Estimated by a model fitted to DFT

ML-r2SCAN+rVV10 run on CuZn(110) on In2O3(01−12) (corundum structure) (remark: this method failed a lab check: a work of adhesion's change between two substrates) finished: interfacial work of separation = 1.55 J/m²
ML-r2SCAN+rVV10 run on HfB₂(112̄0) (P6/mmm) grown on ThN(100) (Fm3̄m) finished: interfacial work of separation = 3.1 J/m²